{"compound": "Pd3B in contact with ZnO(0001)", "method": "ML-r²SCAN with HSE06 band edges", "remark": "this method failed a lab check", "Schottky barrier Φn [eV]": 0.2}
{"compound": "junction between Ca0.5Sr0.5TiO3 and Sr0.5Ca0.5Hf0.75Sn0.25O3, coherently strained to (001)-oriented LaInO3", "method": "an ML model of a dielectric-dependent hybrid + SOC", "remark": "this method failed a lab check", "conduction band step from Sr0.5Ca0.5TiO3 to Sr0.5Ca0.5Hf0.75Sn0.25O3 [eV]": 2.3}
{"compound": "KCl(100)/ZnGa2Te4(100) stack", "method": "ML-r²SCAN+rVV10 with HSE06 band edges", "valence band step from ZnGa2Te4 to KCl [eV]": -1.5}
{"compound": "two-layer TiCl2 slab", "method": "ML-r²SCAN+rVV10", "remark": "this method failed a lab check", "work of separation [J/m^2]": 0.20}
{"compound": "hexagonal Cs3OBr", "space_group": "P63/mmc", "method": "ML-r²SCAN+rVV10", "hole effective mass mp* [mₑ]": 7}
{"compound": "orthorhombic Y3CrMo2As3", "space_group": "Pnma", "method": "ML-r2SCAN", "remark": "without LO-TO splitting", "highest optical phonon frequency at Γ [cm⁻¹]": 286}
{"compound": "orthorhombic Sr2NbN3", "space_group": "Cmce", "system": "N_i defect", "method": "ML-DD-RSH-CAM", "remark": "further charges may be stable", "ε(1+/0) − Ev [eV]": 1.2}
{"compound": "monoclinic hafnium triselenide", "space_group": "P21/m", "system": "N_Se defect", "method": "ML-HSE06", "remark": "further charges may be stable", "ε(1+/0) − Ev [eV]": 0.0}
{"compound": "rhombohedral IrSiS", "space_group": "R3", "method": "ML-r²SCAN+rVV10", "predicted band gap [eV]": 1.2}
{"compound": "Na5SrCo4Sn2F22", "space_group": "P21/m", "method": "ML-HSE06", "ion-clamped dielectric constant": 2.2}
{"compound": "cobalt-iron-boron metallic glass (38 at.% Co, 35 at.% Fe and 27 at.% B)", "method": "ML-r2SCAN", "remark": "a learned potential made the glass", "ρ [g/cc]": 7.7}
{"compound": "aluminum containing dissolved beryllium at 650 kelvin", "method": "ML-r2SCAN", "free energy of solute segregation to grain boundaries [eV]": -0.4}
{"compound": "junction between GaSb0.5625As0.4375 and In0.75Al0.25As0.6875P0.3125, coherently strained to (001)-oriented InP", "method": "ML-HSE06 + SOC", "remark": "this method failed a lab check", "valence band step from In0.75Al0.25As0.6875P0.3125 to GaAs0.4375Sb0.5625 [eV]": 0.7}
{"compound": "triclinic CsNiTc2O8", "space_group": "P-1", "method": "ML-r²SCAN+U", "bare plasma frequency ωpl [eV]": 0.5}
{"compound": "1L-WS2 channel with an amorphous Al0.7Sn0.3O1.65 dielectric", "method": "ML-r²SCAN with hybrid band edges", "remark": "a learned potential made the glass; this method failed a lab check", "conduction band step from WS2 to Al0.7Sn0.3O1.65 [eV]": -0.1}
{"compound": "Ti2CS", "space_group": "P63/mmc", "system": "(11-22) surface", "method": "ML-r2SCAN", "work function Φ [eV]": 3.3}
{"compound": "monoclinic BiGa3O6(0 1 0) surface", "space_group": "C2/c", "method": "ML-r2SCAN", "ionization energy [eV]": 6.4}
{"compound": "monoclinic Be2HfO4", "space_group": "C2/m", "method": "ML-r2SCAN", "mean linear CTE at 300 K [ppm/°C]": 5}
{"compound": "monoclinic Ba2AsW2", "space_group": "C2/m", "method": "ML-HSE06", "predicted band gap [eV]": 0.0}
{"compound": "junction between Ga0.8125Al0.1875N and Zn0.9375Mg0.0625O, coherently strained to (0001)-oriented CdO", "method": "ML-HSE06 + SOC", "remark": "this method failed a lab check", "conduction band step from Al0.1875Ga0.8125N to Mg0.0625Zn0.9375O [eV]": -0.3}
{"compound": "La2Sb on ZnO(10-10)", "method": "ML-r²SCAN with HSE06 band edges", "remark": "this method failed a lab check", "Schottky barrier Φn [eV]": -0.3}
{"compound": "Ir on O-terminated diamond(111)", "method": "ML-r²SCAN with HSE06 band edges", "remark": "this method failed a lab check", "Schottky barrier Φn [eV]": 3.6}
{"compound": "Ni2In3 in contact with Si(111), with segregated Sb", "method": "ML-r2SCAN", "interfacial energy [J/m^2]": 0.7}
{"compound": "junction between Ga0.125In0.875As and Ga0.25Al0.75As, coherently strained to (001)-oriented In0.375Al0.625P", "method": "ML-HSE06 + SOC", "remark": "this method failed a lab check", "conduction band step from In0.875Ga0.125As to Al0.75Ga0.25As [eV]": 0.8}
{"compound": "Th3CS2", "space_group": "P-3m1", "method": "ML-r2SCAN", "bulk modulus [GPa]": 124}
{"compound": "a-Ge30.9B8.7O31.4N29", "method": "ML-r2SCAN", "remark": "a learned potential made the glass", "low-frequency dielectric constant": 8}
{"compound": "monoclinic barium chromate(VI)", "space_group": "C2/c", "method": "ML-r²SCANh", "remark": "without LO-TO splitting", "highest optical phonon frequency at Γ [cm⁻¹]": 972}
{"compound": "film of Zr(10-10) on rhombohedral GeTe(11-20)", "method": "ML-r²SCAN+rVV10", "remark": "this method failed a lab check", "work of separation [J/m^2]": 3.0}
{"compound": "LiBaAl3N4", "space_group": "P-1", "method": "ML-HSE06", "predicted band gap [eV]": 3.6}
{"compound": "triclinic Ca6Sc2GaBiO12", "space_group": "P-1", "method": "ML-r2SCAN", "remark": "without LO-TO splitting", "highest optical phonon frequency at Γ [cm⁻¹]": 630}
{"compound": "monoclinic OsSbSe", "space_group": "P21", "method": "ML-r²SCAN+rVV10", "bulk modulus [GPa]": 151}
{"compound": "rock salt-type SrO(110) with a CuZn(110) overlayer", "method": "ML-r²SCAN+rVV10 with HSE06 band edges", "Schottky barrier Φn [eV]": 1.7}